Surrogate-model predictions for materials that may not exist (not simulated directly):

With ML-r2SCAN, we obtain for the Pt–Ni antisite pair in orthorhombic SrNiPt4 (space group Cmcm, #63) (charge: 0) a swap energy ΔE_swap for two nearby atoms of 0.4 eV.
Calculations on S and Mn on each other's sites in MnS2O4 (space group Ima2) (charge: 0) with ML-r2SCAN+U yield a swap energy ΔE_swap for two nearby atoms of 2.7 eV.
Calculations on the Zn–S antisite pair in orthorhombic ZnS (space group Cmcm, #63) (charge: 0) with ML-r2SCAN+rVV10 yield a swap energy ΔE_swap for two nearby atoms of 5.1 eV.
Calculations on the Nb–Ti antisite pair in cubic Ti3NbN4 (space group Pm-3m, #221) (charge: 0) with ML-r2SCAN yield a swap energy ΔE_swap for two nearby atoms of -0.1 eV.
With ML-r2SCAN, we obtain for the As–Ir antisite pair in cubic IrAs3 (space group Im-3, #204) (charge: 0) a swap energy ΔE_swap for two nearby atoms of 5.5 eV.
Calculations on Te and P on each other's sites in Mo4P3Te2 (space group P63/mmc) (charge: 0) with ML-r2SCAN yield a swap energy ΔE_swap for two nearby atoms of 0.7 eV.
Calculations on Pd and P on each other's sites in PdP3 (space group Im-3) (charge: 0) with ML-r2SCAN yield a swap energy ΔE_swap for two nearby atoms of 2.2 eV.
With ML-r2SCAN, we obtain for the Ni–Rh antisite pair in tetragonal Rh2NiSb (space group I4/mmm, #139) (charge: 0) a swap energy ΔE_swap for two nearby atoms of 0.2 eV.
With ML-r2SCAN, we obtain for the Ag–Au antisite pair in orthorhombic Sc6AgAu5 (space group Cmmm, #65) (charge: 0) a swap energy ΔE_swap for two nearby atoms of -0.1 eV.
With ML-r2SCAN, we obtain for the O–Sc antisite pair in orthorhombic ScNbO3 (space group Cmc21, #36) (charge: 0) a swap energy ΔE_swap for two nearby atoms of 9.0 eV.
With ML-r2SCAN, we obtain for the Ge–Ti antisite pair in tetragonal Ti5Ge3 (space group I4/mcm, #140) (charge: 0) a swap energy ΔE_swap for two nearby atoms of 3.1 eV.
Calculations on the Ge–Ni antisite pair in spinel Ni2GeO4 (charge: 0) with ML-r2SCAN yield a swap energy ΔE_swap for two nearby atoms of 2.6 eV.